Estimates, from a fitted model

Columns: ML-estimated lattice thermal conductivity [W m⁻¹ K⁻¹]; ML-estimated formation enthalpy per atom [eV/atom]; ML-estimated melting point [kelvin]; ML-estimated Debye θ [K]; ML-estimated Young's modulus [GPa]
Zn(CdSb)₂: 0.70, -0.09, 773, 166, 41.4
Be2ReSeS3: 9.1, -0.78, 1470, 319, 89
SrNbBi₂: 1.79, -0.50, 1339, 155, 62
cubic Ca₀.₉₈Fe₁.₆Sb₁₂.₀₈Ir₂.₄ [Im3̄]: 1.56, -0.30, 1219, 264, 127
SnPd₀.₉₉Rh₀.₀₁: 2.36, -0.56, 1178, 244, 109
CsTaS3: 1.02, -1.32, 1264, 171, 32.4
Cu₃SnP₇: 3.94, -0.16, 1040, 387, 122
OsSi2Se: 11.4, -0.42, 1614, 347, 169
CaAsSb₂: 1.20, -0.57, 966, 213, 55
tetragonal SrMnSi [P4/nmm]: 4.78, -0.40, 1537, 309, 79
Ag₃SnSb₇: 0.78, -0.01, 694, 178, 54
Ga1.7As0.3Te0.3: 2.05, -0.20, 734, 245, 72
La0.89Fe3.2Ru0.8Sb12.02: 1.46, -0.24, 1216, 300, 141
K₅Cd₂AsP₂: 0.79, -0.47, 971, 206, 27.2
tetragonal DyAs₂Au [P4/nmm]: 2.62, -0.81, 1314, 225, 100
cubic Sr₀.₉₆Os₃FeSb₁₁.₉₄ [Im3̄]: 1.55, -0.19, 1309, 268, 132
Er₀.₂Ho₀.₈: 3.30, -0.09, 1585, 184, 66
Au3GeP7: 4.87, -0.13, 1106, 311, 116
Sc₂B: 17.8, -0.52, 1758, 490, 130
BiRhTi: 9.6, -0.58, 1519, 259, 124
Sr0.736Ba0.184Fe4Sb12.04: 1.67, -0.20, 1145, 290, 122
PdGeP₃: 10.8, -0.30, 1020, 361, 128
Yb0.94Fe4Sb10.863As1.207: 1.33, -0.21, 1135, 290, 132
Yb2GaSb3: 1.99, -0.77, 1244, 199, 68
Be1.5Mo3.5Sn: 9.1, -0.12, 1913, 416, 257
SnPPd5: 1.93, -0.56, 1430, 257, 128
tetragonal Cu₂MgSnTe₄ [I4̄2m]: 2.70, -0.39, 979, 204, 47.7
CeSb₁₂Ni₄: 2.11, -0.32, 1153, 264, 121
Li₀.₄₁GaAg₀.₅₉Se₂: 1.46, -0.73, 1091, 223, 49.8
Ca₆GdAl₂Sb₆P: 1.12, -1.02, 1539, 253, 65
AlSiTe3 [R-3]: 1.90, -0.37, 940, 193, 41.4
MgAgAs-type DyPdSb: 4.68, -1.21, 1784, 266, 117